| Crystal | Method | Remark | Threshold voltage shift ΔV_th [V] |
|---|---|---|---|
| amorphous SiO₂/HfO₂ interface modified by an oxide layer of 75 at.% La and 25 at.% B on a cation basis | ML-r2SCAN | a learned potential made the glass; this method failed a lab check; the HfO2 is largely crystalline | -0.55 |